Machine-learning estimates, not calculations

Compound  Space group  System  Functional  Binding energy E_b ((Ba_Hf-H_i)^1- formed from Ba_Hf^2- + H_i^1+, positive if bound) [eV]
HfO2  Pca21  Ba on Hf's site next to interstitial H  estimated HSE06 hybrid DFT  0.6